Rough figures, taken from calculations and perturbed at random

* low quartz (SiO2), As_Si–V_Si complex: approximate HSE06 hybrid DFT (remark: As_Si–v_Si(-5) can rearrange into a lower defect; the host may rearrange around As_Si–v_Si(-5); As_Si–v_Si(-5) may not be converged; v_Si(-4) may not be converged) Eb (As_Si′ + V_Si′′′′ → (As_Si–V_Si)′′′′′, isolated defects minus complex) -0.57 eV
* AlN, C_N–V_Al complex: approximate HSE06 hybrid DFT (remark: C_N–v_Al(+2) can rearrange into a lower defect; C_N–v_Al(+2) may not be converged; C_N–v_Al can rearrange into a lower defect; v_Al can rearrange into a lower defect) Eb (C_N^• + V_Al^• → (C_N–V_Al)^••, isolated defects minus complex) 5.49 eV
* monoclinic ZrO2 [P21/c], Ta on Zr's site next to interstitial O: approximate HSE06 hybrid DFT Eb (neutral pair from neutral constituents, isolated defects minus complex) 2.07 eV
* C [Fd-3m], O_C–S_C complex: approximate HSE06 hybrid DFT (remark: O_C–S_C(-1) has rearranged away from the named sites) Eb (O_C′ + S_C^× → (O_C–S_C)′, isolated defects minus complex) 6.23 eV
* rhombohedral perovskite LaAlO3, Ca_La–V_O complex: approximate HSE06 hybrid DFT Eb (Ca_La^× + V_O^•• → (Ca_La–V_O)^••, isolated defects minus complex) -0.19 eV
* monoclinic HfO2, Al_Hf–Lu_Hf complex: approximate HSE06 hybrid DFT Eb (n-type limit, EF = Ec, isolated defects minus complex) 0.37 eV
* ordered Hf0.5Zr0.5O2 [Pc], La_Hf–La_Hf complex, chemically ordered alloy: approximate HSE06 hybrid DFT (remark: the host may rearrange around La_Hf–La_Hf(0); La_Hf–La_Hf can rearrange into a lower defect) Eb (neutral pair from neutral constituents, isolated defects minus complex) 0.23 eV
* HfSiO4 [I41/amd], F_O–V_O complex: approximate HSE06 hybrid DFT (remark: the host may rearrange around F_O(-1)) Eb (F_O′ + V_O′ → (F_O–V_O)′′, isolated defects minus complex) 0.4 eV
* GaN, Al_Ga–C_N complex: approximate HSE06 hybrid DFT (remark: the host may rearrange around C_N(+3)) Eb (Al_Ga^× + C_N^••• → (Al_Ga–C_N)^•••, isolated defects minus complex) 0.24 eV
* alpha-Al2O3 [R-3c], Cl_O–N_O complex: approximate HSE06 hybrid DFT Eb (neutral pair from neutral constituents, isolated defects minus complex) 5.33 eV
* 4H-SiC [P63mc], F_C–P_Si complex: approximate HSE06 hybrid DFT Eb (F_C′ + P_Si^• → (F_C–P_Si)^×, isolated defects minus complex) 1.69 eV